| crystal | space group | functional | refractive index at long wavelengths |
|---|---|---|---|
| Si3(PO4)4(O2)2 | P-1 | ML-r²SCAN shifted to the HSE06 gap | 1.51 |
| RbAgAl2As2 | P3m1 | ML-r²SCAN shifted to the HSE06 gap+SOC | 3.1 |
| InFeSiNiO6 | P-1 | ML-r²SCAN+U shifted to the HSE06 gap | 1.9 |
| Ba2BeAl2As4 | C2/m | ML-r²SCAN+rVV10 shifted to the HSE06 gap | 3.1 |
| Zr3H3S7Br7 | R3m | ML-r²SCAN+rVV10 shifted to the HSE06 gap | 2.1 |
| NaAgGeSeS2 | Cc | ML-r²SCAN+rVV10 shifted to the HSE06 gap | 2.3 |
| Ca2AgSbO6 | P21/m | ML-r²SCAN shifted to the HSE06 gap | 2.5 |
| Au3NbS4 | P-43m | ML-r²SCAN+rVV10 shifted to the HSE06 gap | 2.7 |
| Zn6PbO8 | Fm-3m | ML-r²SCAN shifted to the HSE06 gap | 2.1 |
| Li4SCl | C2 | ML-r²SCAN shifted to the HSE06 gap | 1.9 |
| Cd12H28Cl2AuN4O10 | P-1 | ML-r²SCAN+rVV10 shifted to the HSE06 gap | 1.9 |
| CsFeMo2O8 | C2/c | ML-r²SCAN shifted to the HSE06 gap | 1.9 |
| LaTaS4 | Pbcn | ML-r²SCAN shifted to the HSE06 gap | 2.8 |
| KPb2V5S15 | Pc | ML-r²SCAN shifted to the HSE06 gap+SOC | 2.9 |
| Ba2Sr4P3I3 | R-3m | ML-r²SCAN+rVV10 shifted to the HSE06 gap | 2.3 |
| CsFeIO6 | P312 | ML-r²SCAN shifted to the HSE06 gap | 2.1 |
| ordered KBa0.5Ca0.5Br3 | R3 | ML-r²SCAN+rVV10 shifted to the HSE06 gap | 1.7 |
| Li6SbS5I | P1 | ML-r²SCAN shifted to the HSE06 gap | 2.0 |
| Ga2TiGeS6 | Fdd2 | ML-r²SCAN+rVV10 shifted to the HSE06 gap | 2.7 |
| Ta6TlBPbSCl19 | P-31c | ML-r²SCAN shifted to the HSE06 gap | 2.4 |
| C8H9Br3O2Bi | P-1 | ML-r²SCAN+rVV10 shifted to the HSE06 gap | 1.9 |
| C16H12NbNO3 | P-1 | ML-r²SCAN+rVV10 shifted to the HSE06 gap | 2.0 |
| LiBa2TcN4 | P21/m | ML-r²SCAN shifted to the HSE06 gap | 2.4 |
| Gd2AsO5 | P-1 | ML-r²SCAN shifted to the HSE06 gap | 1.9 |